Estimated by a model fitted to DFT

{"formula": "hexagonal GaN(10-10) on a monoclinic ScNbO4(010) substrate", "xc": "ML-estimated r2SCAN+rVV10", "work of separation [J/m²]": 1.78}
{"formula": "F-43m BeTe(110) on R-3m KBiS2(10-14)", "xc": "ML-estimated r2SCAN+rVV10", "work of separation [J/m²]": 0.42}
{"formula": "orthorhombic YAlO3(100) on a cubic antiperovskite Sr3BiN(110) substrate", "xc": "ML-estimated r2SCAN+rVV10", "work of separation [J/m²]": 1.09}
{"formula": "tetragonal BiOCl(001) on an orthorhombic Ca2SnO4(010) substrate", "xc": "ML-estimated r2SCAN+rVV10", "work of separation [J/m²]": 0.41}
{"formula": "hexagonal BN(0001) on a cubic AlP(111)A substrate", "xc": "ML-estimated r2SCAN+rVV10", "work of separation [J/m²]": 0.36}
{"formula": "I4/mcm Ir3Si(001) on P63/mcm Nb5N6(10-10)", "xc": "ML-estimated r2SCAN+rVV10", "work of separation [J/m²]": 4.66}
{"formula": "Sr(001) on MoO2(−101) (tugarinovite structure)", "xc": "ML-estimated r2SCAN+rVV10", "remark": "this method has passed no lab check, and failed one on pairs that react", "work of separation [J/m²]": 2.18}
{"formula": "Pm-3m SrTl(110) on Pbcn V2C(110)", "xc": "ML-estimated r2SCAN+rVV10", "work of separation [J/m²]": 2.34}
{"formula": "body-centered cubic Ta(110) on a tetragonal PrSF(001) substrate", "xc": "ML-estimated r2SCAN+rVV10", "remark": "this method failed a lab check: work of separation", "work of separation [J/m²]": 2.27}
{"formula": "Ag(111) on Zr-ended SrZrO3(010) (orthorhombic perovskite structure)", "xc": "ML-estimated r2SCAN+rVV10", "remark": "this method failed a lab check: a work of adhesion's change between two substrates", "work of separation [J/m²]": 0.89}
{"formula": "hexagonal Ti(0001) on a hexagonal WN(0001) substrate", "xc": "ML-estimated r2SCAN+rVV10", "work of separation [J/m²]": 7.63}
{"formula": "cubic HfB12(100) on an A15 W(100) substrate", "xc": "ML-estimated r2SCAN+rVV10", "work of separation [J/m²]": 7.66}
{"formula": "orthorhombic TiSi(001) on an orthorhombic SrCaSi(001) substrate", "xc": "ML-estimated r2SCAN+rVV10", "remark": "this method failed a lab check: work of separation", "work of separation [J/m²]": 1.4}
{"formula": "H-phase Ti2AlN(0001) on an orthorhombic CaAg(001) substrate", "xc": "ML-estimated r2SCAN+rVV10", "work of separation [J/m²]": 2.45}
{"formula": "Fm-3m La(100) on P-3m1 MgCl2(0001)", "xc": "ML-estimated r2SCAN+rVV10", "remark": "this method failed a lab check: work of separation", "work of separation [J/m²]": 0.32}
{"formula": "hexagonal Ta5N6(0001) on a rhombohedral Ga2O3(0001) substrate", "xc": "ML-estimated r2SCAN+rVV10", "remark": "this method failed a lab check: work of separation", "work of separation [J/m²]": 4.36}
{"formula": "fcc Cu(111) on a γ-Ni(100) substrate", "xc": "ML-estimated r2SCAN+rVV10", "work of separation [J/m²]": 3.94}
{"formula": "CsCl-type HoRh(111) on a hexagonal MoTe2(0001) substrate", "xc": "ML-estimated r2SCAN+rVV10", "remark": "this method failed a lab check: work of separation", "work of separation [J/m²]": 1.32}
{"formula": "Cmcm Nb2B3(010) on I41/amd YPO4(100)", "xc": "ML-estimated r2SCAN+rVV10", "remark": "this method failed a lab check: work of separation", "work of separation [J/m²]": 1.34}
{"formula": "rhombohedral RbSmO2(0001) on a tetragonal SrAu2O4(100) substrate", "xc": "ML-estimated r2SCAN+rVV10", "work of separation [J/m²]": 0.94}
{"formula": "trigonal AlPO4(10-10) on a hexagonal BaNiO3(10-10) substrate", "xc": "ML-estimated r2SCAN+rVV10", "work of separation [J/m²]": 0.97}
{"formula": "monoclinic NbSe3(001) on a tetragonal TaO2(110) substrate", "xc": "ML-estimated r2SCAN+rVV10", "work of separation [J/m²]": 0.87}
{"formula": "A15 W(100) on a B1 KF(100) substrate", "xc": "ML-estimated r2SCAN+rVV10", "remark": "this method failed a lab check: work of separation", "work of separation [J/m²]": 0.78}
{"formula": "P63/mmc Tl(10-10) on P63/mmc Ru(0001)", "xc": "ML-estimated r2SCAN+rVV10", "work of separation [J/m²]": 2.31}